Formula; Symmetry; Functional; Result
CsPuPbCl6; C2; ML-r2SCAN+rVV10; estimated bandgap 1.18 eV
Cd3TcO6; C2/m; ML-DFT-r2SCAN; estimated bandgap 0.00 eV
Ba4Bi2O9; P2_1/c; ML-GW (G0W0 from r2SCAN); estimated bandgap 2.68 eV
Ta16Sn3As21; C2/m; ML-DFT-r2SCAN; K_0 120 GPa